Rough figures, taken from calculations and perturbed at random

## monoclinic ordered Hf$_{0.5}$Zr$_{0.5}$O$_2$ in Pc, O$_{\mathrm{i}}$-O$_{\mathrm{i}}$, an ordered alloy
approximate HSE06 results
remark: the host may rearrange around O_i(+2)
binding energy (positive = bound) for O$_{\mathrm{i}}^{×}$ + O$_{\mathrm{i}}^{••}$ -> (O$_{\mathrm{i}}$-O$_{\mathrm{i}}$)$^{••}$: 0.73 eV

## zinc-blende gallium(III) arsenide in F-43m, V$_{\mathrm{Ga}}$-V$_{\mathrm{As}}$
approximate HSE06 results
remark: v_As can rearrange into a lower defect; v_Ga can rearrange into a lower defect
binding energy (positive = bound) for V$_{\mathrm{As}}^{•}$ + V$_{\mathrm{Ga}}$′ -> (V$_{\mathrm{As}}$-V$_{\mathrm{Ga}}$)$^{×}$: 2.15 eV

## wurtzite GaN in P63mc, Sn on Ga's site next to a vacancy of N
approximate HSE06 results
binding energy (positive = bound) for E$_F$ = E$_v$ + E$_g$/2: 0.28 eV

## c-silicon, Cu$_{\mathrm{i}}$-In$_{\mathrm{Si}}$
approximate HSE06 results
binding energy (positive = bound) for In$_{\mathrm{Si}}$′ + Cu$_{\mathrm{i}}^{•}$ -> (In$_{\mathrm{Si}}$-Cu$_{\mathrm{i}}$)$^{×}$: 0.55 eV

## baddeleyite-type hafnium dioxide, V$_{\mathrm{O}}$-Mg$_{\mathrm{Hf}}$
approximate HSE06 results
binding energy (positive = bound) for Mg$_{\mathrm{Hf}}$′′ + V$_{\mathrm{O}}^{•}$ -> (Mg$_{\mathrm{Hf}}$-V$_{\mathrm{O}}$)′: 1.11 eV

## alpha-quartz silicon dioxide in P3$_2$21, C$_{\mathrm{O}}$-C$_{\mathrm{O}}$
approximate HSE06 results
binding energy (positive = bound) for neutral pair from neutral constituents: 4.07 eV

## 4H-silicon carbide, V$_{\mathrm{C}}$-As$_{\mathrm{Si}}$
approximate HSE06 results
binding energy (positive = bound) for As$_{\mathrm{Si}}^{•}$ + V$_{\mathrm{C}}^{•}$ -> (As$_{\mathrm{Si}}$-V$_{\mathrm{C}}$)$^{••}$: 1 eV

## monoclinic ZrO2 in P21/c, Hf on Zr's site next to Y on Zr's site
approximate HSE06 results
binding energy (positive = bound) for Hf$_{\mathrm{Zr}}^{×}$ + Y$_{\mathrm{Zr}}^{×}$ -> (Hf$_{\mathrm{Zr}}$-Y$_{\mathrm{Zr}}$)$^{×}$: -0.39 eV